Estimates, from a fitted model

Columns: ML-estimated highest optical mode frequency [cm-1]; ML-estimated enthalpy of formation [eV/atom]
OsCaSr₂O₆ (#225) = 779 -2.53
Li₂Si₄O₉ = 1143 -3.03
LaAg₃Br₆ = 183 -1.22
HfPI = 364 -1.18
Sr2ZnTi2O7 = 784 -3.15
Sr₃P₁.₉Fe₀.₁O₈ = 1126 -3.20
ScSBr = 357 -2.12
Ga₂Mg₂K₄S₇ = 417 -1.42
Si₀.₉₃Ge₀.₀₇ = 522 -0.05
Pt₂HgRb = 215 -0.16
Ca5Ni3O8 = 635 -2.49
PrOF = 439 -4.16
Hg₀.₉₅Cd₀.₀₅Te = 142 -0.18
PdY₂O₄ = 625 -2.96
Ru₂CuS₄ = 406 -0.53
Fe₀.₉₉Ni₀.₀₁As₂ = 342 -0.29
Tb2MnFeO6 (P21/c) = 646 -2.93
HSe2 = 1587 0.02
AsO₃Tl (#148) = 796 -1.28
HBrO₂ = 2206 -0.23
HBBa₄N₄ = 2431 -0.93
Al1.96Ca0.12Fe0.47Mn2.43O12Si3Y0.02 = 1009 -2.93
PdSe₀.₉₉Rh₀.₀₁ (#135) = 233 -0.34
MoCuCa₂O₆ = 816 -2.42